a-Sc0.8Nb0.2O1.7/single-layer WS2
functional: ML-r2SCAN with hybrid band edges
remark: a learned potential made the glass; this method failed a lab check
electron barrier: 1.53 eV

amorphous Si88Ni12 oxynitride with 20% N
functional: ML-r2SCAN+rVV10
remark: a learned potential made the glass
formation energy: -2.42 eV/atom